Machine-learning estimates, not calculations

Pt3Sn(111)/CaWO4(001); surrogate r2SCAN+rVV10 (remark: this method failed a lab check: a work of adhesion's change between two substrates); separation work: 0.49 J/m²
W(110)/polar orthorhombic hafnia-structured ZrO2(210); surrogate r2SCAN+rVV10 (remark: this method failed a lab check: a work of adhesion's change between two substrates); separation work: 1.81 J/m²
Pm-3m ThRh3(110)/P63/mmc C(0001) interface; surrogate r2SCAN+rVV10; ideal work of separation (W_sep): 1.17 J/m²
Pnma ScAlO3(100)/Pca21 HfO2(100) interface; surrogate r2SCAN+rVV10; ideal work of separation (W_sep): 2.46 J/m²
Fm-3m Co2MnSi(110)/Pm-3m CoAl(110) interface; surrogate r2SCAN+rVV10; ideal work of separation (W_sep): 5.08 J/m²
Pm-3m RuAl(100)/P4/mbm Ta3B2(100) interface; surrogate r2SCAN+rVV10; ideal work of separation (W_sep): 6.3 J/m²
R-3m B13C2(01-15) on P21/m Ir4Si5(001); surrogate r2SCAN+rVV10; ideal work of separation (W_sep): 2.86 J/m²
Pm-3m TiTc(100)/P4/nmm InBi(001) interface; surrogate r2SCAN+rVV10; ideal work of separation (W_sep): 2.54 J/m²
I-42m V3S(110) on Pm-3m TbHg(111); surrogate r2SCAN+rVV10; ideal work of separation (W_sep): 2.62 J/m²
Fm-3m SrO(100)/C2/c SrSiO3(11-1) interface; surrogate r2SCAN+rVV10; ideal work of separation (W_sep): 0.48 J/m²
Pm-3m TbHg(110)/F-43m TaRuSb(110) interface; surrogate r2SCAN+rVV10 (remark: this method failed a lab check: work of separation); ideal work of separation (W_sep): 2.63 J/m²
P63/mmc Ti3Al(0001)/Fm-3m ZrO2(111) interface; surrogate r2SCAN+rVV10 (remark: this method failed a lab check: work of separation); ideal work of separation (W_sep): 2.3 J/m²
Fm-3m LaH2(110) on I-42d CuAlSe2(110); surrogate r2SCAN+rVV10 (remark: this method failed a lab check: work of separation); ideal work of separation (W_sep): 1.41 J/m²
I4/m Ti5Te4(110)/I-42d CaGeN2(110) interface; surrogate r2SCAN+rVV10 (remark: this method failed a lab check: work of separation); ideal work of separation (W_sep): 0.91 J/m²
P4mm BaTiO3(110)/I41/amd Mg2NF(101) interface; surrogate r2SCAN+rVV10; ideal work of separation (W_sep): 1.1 J/m²
I4/mcm Mo5Si3(101)/P42/mnm TiO2(101) interface; surrogate r2SCAN+rVV10 (remark: this method failed a lab check: work of separation); ideal work of separation (W_sep): 2.25 J/m²
Fm-3m Au(111) on R3m GeTe(11-20); surrogate r2SCAN+rVV10 (remark: this method failed a lab check: work of separation); ideal work of separation (W_sep): 1.08 J/m²
F-43m BP(110)/P-3m1 SrMg2N2(0001) interface; surrogate r2SCAN+rVV10; ideal work of separation (W_sep): 0.96 J/m²
P63/mmc Cr2AlC(0001)/Fd-3m Si(111) interface; surrogate r2SCAN+rVV10 (remark: this method failed a lab check: work of separation); ideal work of separation (W_sep): 3.88 J/m²
I41/amd Sn(100)/Pnma Ni2Ge(101) interface; surrogate r2SCAN+rVV10; ideal work of separation (W_sep): 2.1 J/m²
Pnma SrHfO3(010)/P4/nmm NdOCl(001) interface; surrogate r2SCAN+rVV10; ideal work of separation (W_sep): 0.73 J/m²
I4/mmm WSi2(110) on Pm-3m TmTl(111); surrogate r2SCAN+rVV10; ideal work of separation (W_sep): 2.64 J/m²
C2/m MgV2O6(10-1) on R-3m CuInO2(01-12); surrogate r2SCAN+rVV10; ideal work of separation (W_sep): 0.77 J/m²
P63/mmc CrSb(0001)/Pca21 ZrO2(100) interface; surrogate r2SCAN+rVV10 (remark: this method failed a lab check: work of separation); ideal work of separation (W_sep): 1.56 J/m²
I4/mcm W5Si3(100) on I4/m Ta4N5(001); surrogate r2SCAN+rVV10; ideal work of separation (W_sep): 2.39 J/m²
I-42d CuInSe2(101)/C2/m AlWO4(20-1) interface; surrogate r2SCAN+rVV10; ideal work of separation (W_sep): 0.7 J/m²
P4/nmm PbClF(001)/Pm-3m KMgF3(100) interface; surrogate r2SCAN+rVV10; ideal work of separation (W_sep): 0.45 J/m²
Be(0001)/YVO4(100); surrogate r2SCAN+rVV10 (remark: this method failed a lab check: a work of adhesion's change between two substrates); separation work: 0.7 J/m²
I4/mcm Ir3Si(001) on Pnma HfSi(210); surrogate r2SCAN+rVV10; ideal work of separation (W_sep): 5.06 J/m²
P-31c Ti3O(0001)/Pm-3m YAg(110) interface; surrogate r2SCAN+rVV10; ideal work of separation (W_sep): 2.99 J/m²
P4/mcc NbTe4(111) on P42/mmc PtS(112); surrogate r2SCAN+rVV10 (remark: this method failed a lab check: work of separation); ideal work of separation (W_sep): 1.17 J/m²
P42/mnm MoO2(001)/Fm-3m RbF(100) interface; surrogate r2SCAN+rVV10 (remark: this method failed a lab check: work of separation); ideal work of separation (W_sep): 0.68 J/m²